Approximate values: calculated results with some random noise added.

Question: For the Si_Ga–V_Ga pair in CuAu-I ordered In0.5Ga0.5As (P-4m2, ordered alloy) (remark: Si_Ga–v_Ga can rearrange into a lower defect; v_Ga can rearrange into a lower defect), what is the binding energy (positive if they attract) (Si_Ga(+1) + v_Ga(-2) → Si_Ga–v_Ga(-1)) in approximate DFT (r2SCAN)? Answer: 1.01 eV.
The table lists the approximate hybrid DFT (HSE06) binding energy (positive if they attract) (Fermi level at the conduction band's bottom) for O on C's site next to P on C's site in C (Fd-3m) as 5.36 eV.
The table lists the approximate hybrid DFT (HSE06) binding energy (positive if they attract) (N_O(+1) + v_O(+2) → N_O–v_O(+3)) for the N_O–V_O pair in monoclinic Ga2O3 as -0.3 eV.
Going by approximate hybrid DFT (HSE06), the binding energy (positive if they attract) (v_Al(-3) + H_i(+1) → v_Al–H_i(-2)) for the V_Al–H_i pair in theta-Al2O3 (C2/m) (remark: v_Al(-3) may not be converged) should be 3.17 eV.
Approximate DFT (r2SCAN) binding energy (positive if they attract) (C_O(0) + Sc_Hf(-1) → C_O–Sc_Hf(-1)) for C on O's site next to Sc on Hf's site in HfZrO4 (Pc, an ordered alloy): about 0.4 eV.
Approximate hybrid DFT (HSE06) predicts the binding energy (positive if they attract) (S_N(+1) + v_N(0) → S_N–v_N(+1)) for the S_N–V_N pair in α-GaN to be 0.6 eV.
This section concerns the W_Hf–V_Hf pair in monoclinic ordered Hf0.5Zr0.5O2 (Pc, ordered alloy) (remark: W_Hf–v_Hf can rearrange into a lower defect; v_Hf can rearrange into a lower defect; a level of W_Hf–v_Hf may be missing), whose binding energy (positive if they attract) (W_Hf(+2) + v_Hf(-4) → W_Hf–v_Hf(-2)) in approximate PBE0 is about 1.59 eV.
The approximate hybrid DFT (HSE06) number for the binding energy (positive if they attract) (Fermi level at the valence band's top) of the Bi_Si–O_i pair in diamond cubic Si (Fd-3m) is about -0.1 eV.
The table lists the approximate hybrid DFT (HSE06) binding energy (positive if they attract) (F_O(+1) + Sn_Zn(+1) + e⁻ → F_O–Sn_Zn(+1)) for the F_O–Sn_Zn pair in wurtzite ZnO as about 0.90 eV.
If approximate hybrid DFT (HSE06) is used for the Br_Te–V_Cd pair in sphalerite-type CdTe, the resulting binding energy (positive if they attract) (Fermi level at the valence band's top) is 0.27 eV.
The binding energy (positive if they attract) (N_O(-1) + Sc_Hf(-1) → N_O–Sc_Hf(-2)) obtained with approximate PBE0 for the N_O–Sc_Hf pair in baddeleyite-type HfO2 is about -0.42 eV.
If approximate hybrid DFT (HSE06) is used for the Sb_Si–C_i pair in diamond cubic Si, the resulting binding energy (positive if they attract) (Sb_Si(+1) + C_i(-1) → Sb_Si–C_i(0)) is about 0.8 eV.
According to approximate hybrid DFT (HSE06), the binding energy (positive if they attract) (Zn_Ga(-1) + Zn_Ga(-1) + 2 h⁺ → Zn_Ga–Zn_Ga(0)) for the Zn_Ga–Zn_Ga pair in zinc blende GaP equals 0.03 eV.
The entry for the Cl_O–V_Zn pair in wurtzite ZnO (P63mc) records the approximate DFT (r2SCAN) binding energy (positive if they attract) (Cl_O(+1) + v_Zn(-1) → Cl_O–v_Zn(0)) as about 1.4 eV.
